We used a machine-learned model to estimate what the named method would give for every value below; these are not calculations or measurements. Some random noise has been added.

For a single Na interstitial where Pt meets Ge(110) (remark: an idealized interface), the ML-predicted r2SCAN interface segregation energy (referenced to the dopant inside the semiconductor, negative if the best interface site attracts it) is -1.4 eV.
Question: For the CoAl(110)/B-ended ScB2(0001) (aluminium diboride structure) boundary decorated with B at 2/3 monolayer coverage (remark: this method has passed no lab check, and failed one on pairs that react), what is the work of separation (relaxed separated slabs minus the joined interface, per unit area, with the impurity on its preferred side) in ML-predicted r2SCAN+rVV10? Answer: 3.2 J/m2.
Going by ML-predicted r2SCAN, the impurity-modified work of separation for an interface holding 4.2e14 atoms/cm² of N between Ru(0001) and Zr-ended orthorhombic perovskite-type CaZrO3(010) (remark: not checked against measurements) should be 0.8 J/m².
When CuAu(101) on rhombohedral perovskite-type LaAlO3(10-10) with N at a dose of 2.1e14 cm^-2 where the two meet (remark: this method failed a lab check: a work of adhesion's change between two substrates) is treated with ML-predicted r2SCAN+rVV10, the work of separation is 1.1 J/m².
